Surrogate-model predictions

{"formula": "beta-Si3N4", "sg": "P63/m, No. 176", "case": "pair made of a N vacancy defect and substitutional Re on the Si site", "xc": "ML-predicted HSE06", "pairing energy for (Re(Si)–Vac(N))⁻³ from Re(Si)⁻¹ + Vac(N)⁻² (isolated defects minus complex) [eV]": 2.56}
{"formula": "diamond-cubic Ge", "sg": "Fd-3m", "case": "Te on Ge's site next to Y on Ge's site", "xc": "ML-estimated HSE06", "pairing energy for neutral pair from neutral constituents (isolated defects minus complex) [eV]": 1.73}
{"formula": "C", "sg": "Fd-3m, No. 227", "case": "pair made of a C self-interstitial and Ag on a lattice site", "xc": "surrogate HSE06", "pairing energy for (Ag(C)–C(i))⁻¹ from Ag(C)⁻¹ + C(i)⁰ (isolated defects minus complex) [eV]": 4.54}
{"formula": "monoclinic Ga2O3", "case": "pair made of H in an interstitial position and substitutional W on the Ga site", "xc": "estimated HSE06", "pairing energy for Fermi level at the host's own trapped hole's level (isolated defects minus complex) [eV]": -0.96}
{"formula": "monoclinic HfO2", "case": "pair made of an O self-interstitial and substitutional Si on the O site", "xc": "ML-estimated HSE06", "pairing energy for (Si(O)–O(i))⁺² from Si(O)⁺⁴ + O(i)⁻² (isolated defects minus complex) [eV]": 4.78}
{"formula": "AlN", "case": "pair made of substitutional Si on the Al site and substitutional As on the N site", "xc": "ML-predicted HSE06", "pairing energy for (As(N)–Si(Al))⁺³ from As(N)⁺² + Si(Al)⁺¹ (isolated defects minus complex) [eV]": -0.85}
{"formula": "4H-SiC", "sg": "P63mc", "case": "B on Si's site next to Sn on Si's site", "xc": "ML-HSE06", "pairing energy for neutral pair from neutral constituents (isolated defects minus complex) [eV]": 0.24}
{"formula": "zinc-blende SiGe", "sg": "F-43m", "case": "Mg on Si's site next to interstitial O, an ordered alloy", "xc": "surrogate HSE06", "pairing energy for (Mg(Si)–O(i))⁻² from Mg(Si)⁻² + O(i)⁰ (isolated defects minus complex) [eV]": 0.24}
{"formula": "zinc-blende GaAs", "sg": "F-43m", "case": "Al on Ga's site next to interstitial K", "xc": "ML-predicted HSE06", "pairing energy for neutral pair from neutral constituents (isolated defects minus complex) [eV]": 0.02}
{"formula": "GaN", "case": "pair made of Ni in an interstitial position and Cr in an interstitial position", "xc": "ML-estimated HSE06", "pairing energy for (Cr(i)–Ni(i))⁺³ from Cr(i)⁺² + Ni(i)⁺¹ (isolated defects minus complex) [eV]": -0.64}
{"formula": "tetragonal GeO2", "case": "pair made of Fe in an interstitial position and Ge on the O site", "xc": "ML-HSE06", "pairing energy for (Ge(O)–Fe(i))⁰ from Ge(O)⁻¹ + Fe(i)⁺¹ (isolated defects minus complex) [eV]": 2.03}
{"formula": "ZrHfO4", "sg": "Pc, No. 7", "case": "pair made of Be in an interstitial position and substitutional Sc on the Hf site, ordered alloy", "xc": "estimated HSE06", "pairing energy for (Sc(Hf)–Be(i))⁻³ from Sc(Hf)⁻¹ + Be(i)⁻² (isolated defects minus complex) [eV]": -0.05}
{"formula": "hexagonal La2O3", "case": "pair made of H in an interstitial position and Cu in an interstitial position", "xc": "estimated HSE06", "pairing energy for (Cu(i)–H(i))⁺³ from Cu(i)⁺² + H(i)⁺¹ (isolated defects minus complex) [eV]": -0.1}
{"formula": "InP", "case": "pair made of substitutional S on the P site and substitutional Al on the In site", "xc": "surrogate HSE06", "pairing energy for neutral pair from neutral constituents (isolated defects minus complex) [eV]": -0.06}
{"formula": "zircon-type ZrSiO4", "case": "pair made of substitutional Ge on the Zr site and substitutional Al on the Si site", "xc": "ML-predicted HSE06", "pairing energy for (Al(Si)–Ge(Zr))⁺¹ from Al(Si)⁰ + Ge(Zr)⁺¹ (isolated defects minus complex) [eV]": 0.44}
{"formula": "baddeleyite (ZrO2)", "case": "pair made of Co in an interstitial position and substitutional F on the O site", "xc": "ML-estimated HSE06", "pairing energy for (F(O)–Co(i))⁺¹ from F(O)⁺¹ + Co(i)⁰ (isolated defects minus complex) [eV]": 0.1}
{"formula": "quartz (SiO2)", "sg": "P3221, No. 154", "case": "pair made of F in an interstitial position and substitutional S on the O site", "xc": "ML-predicted HSE06", "pairing energy for (S(O)–F(i))⁰ from S(O)⁰ + F(i)⁰ (isolated defects minus complex) [eV]": 1.96}
{"formula": "anatase (TiO2)", "case": "pair made of an O vacancy defect and substitutional Mo on the Ti site", "xc": "ML-estimated HSE06", "pairing energy for (Mo(Ti)–Vac(O))⁺³ from Mo(Ti)⁺¹ + Vac(O)⁺² (isolated defects minus complex) [eV]": -0.15}
{"formula": "2H-WSe2", "sg": "P63/mmc, No. 194", "case": "pair made of Cr in an interstitial position and substitutional Be on the W site", "xc": "ML-predicted HSE06", "pairing energy for (Be(W)–Cr(i))⁻² from Be(W)⁻³ + Cr(i)⁺¹ (isolated defects minus complex) [eV]": 2.99}
{"formula": "ZnO", "case": "pair made of Cl in an interstitial position and substitutional Mg on the Zn site", "xc": "ML-predicted HSE06", "pairing energy for (Mg(Zn)–Cl(i))⁺¹ from Mg(Zn)⁰ + Cl(i)⁺¹ (isolated defects minus complex) [eV]": 0.13}
{"formula": "Si2N2O", "sg": "Cmc21", "case": "C on O's site next to interstitial H", "xc": "surrogate HSE06", "pairing energy for (C(O)–H(i))⁻¹ from C(O)⁻² + H(i)⁺¹ (isolated defects minus complex) [eV]": 4.4}
{"formula": "cuprite (Cu2O)", "case": "pair made of substitutional Cl on the O site and substitutional Be on the Cu site", "xc": "ML-HSE06", "pairing energy for (Be(Cu)–Cl(O))⁺¹ from Be(Cu)⁺¹ + Cl(O)⁰ (isolated defects minus complex) [eV]": 0.58}
{"formula": "C-type Y2O3", "case": "pair made of an O vacancy defect and substitutional Mg on the Y site", "xc": "surrogate HSE06", "pairing energy for (Mg(Y)–Vac(O))⁻¹ from Mg(Y)⁻¹ + Vac(O)⁰ (isolated defects minus complex) [eV]": 0.12}
{"formula": "Si", "case": "pair made of Ni in an interstitial position and a Si vacancy", "xc": "ML-HSE06", "pairing energy for neutral pair from neutral constituents (isolated defects minus complex) [eV]": 1.33}
{"formula": "c-In2O3", "case": "pair made of an In vacancy defect and substitutional Ca on the In site", "xc": "ML-predicted HSE06", "pairing energy for (Ca(In)–Vac(In))⁻⁴ from Ca(In)⁻¹ + Vac(In)⁻³ (isolated defects minus complex) [eV]": -0.97}
{"formula": "ZnGaInO4", "sg": "P2/m, No. 10", "case": "pair made of substitutional W on the Zn site and substitutional Ag on the Ga site, ordered alloy", "xc": "surrogate HSE06", "pairing energy for (Ag(Ga)–W(Zn))⁺³ from Ag(Ga)⁻¹ + W(Zn)⁺⁴ (isolated defects minus complex) [eV]": 1.48}
{"formula": "2H-WS2", "sg": "P63/mmc", "case": "Br on S's site next to C on W's site", "xc": "ML-predicted HSE06", "pairing energy for (Br(S)–C(W))⁻¹ from Br(S)⁺¹ + C(W)⁻² (isolated defects minus complex) [eV]": 1.45}
{"formula": "ZnSe", "case": "pair made of a Se vacancy defect and substitutional P on the Se site", "xc": "surrogate HSE06", "pairing energy for (P(Se)–Vac(Se))⁺¹ from P(Se)⁻¹ + Vac(Se)⁺² (isolated defects minus complex) [eV]": 0.8}
{"formula": "tetragonal TiSrO3", "case": "pair made of Fe in an interstitial position and substitutional Ga on the O site", "xc": "surrogate HSE06", "pairing energy for (Ga(O)–Fe(i))⁺⁷ from Ga(O)⁺⁵ + Fe(i)⁺² (isolated defects minus complex) [eV]": 0}
{"formula": "HfSiO4", "sg": "I41/amd, No. 141", "case": "pair made of Co in an interstitial position and substitutional W on the Si site", "xc": "ML-predicted HSE06", "pairing energy for (W(Si)–Co(i))⁰ from W(Si)⁰ + Co(i)⁰ (isolated defects minus complex) [eV]": 1.11}
{"formula": "alpha-Al2O3", "case": "pair made of substitutional Zn on the Al site and substitutional Be on the Al site", "xc": "ML-HSE06", "pairing energy for EF at the VBM (isolated defects minus complex) [eV]": -0.23}
{"formula": "wurtzite BeO", "sg": "P63mc, No. 186", "case": "pair made of substitutional Li on the Be site and substitutional Fe on the Be site", "xc": "estimated HSE06", "pairing energy for EF at the VBM (isolated defects minus complex) [eV]": 0.4}